Estimates for ideal, clean interfaces

- Sr(111) in contact with TaN-terminated ε-Fe2N-structured Ta2N(10−11): ML-r²SCAN+rVV10 (remark: this method has passed no lab check, and failed one on pairs that react) work of separation (WoS) 1.74 J m-2
- tetragonal Pd4Se(110)/monoclinic Ni3Sn4(100) junction: ML-r²SCAN+rVV10 work of interfacial separation 3.4 J m-2
- cubic PbSe(110)/tetragonal AlInAs2(100) [zincblende (110)] junction: ML-r²SCAN+rVV10 work of interfacial separation 1.02 J m-2
- tetragonal W2B(211)/α-W(100) junction: ML-r²SCAN+rVV10 work of interfacial separation 5.96 J m-2